Approximate values from a learned model for known or invented materials.

VCoZn11 (C2/m, monoclinic) / ML-r2SCAN meta-GGA / stiffness matrix element C$_{12}$ 72 GPa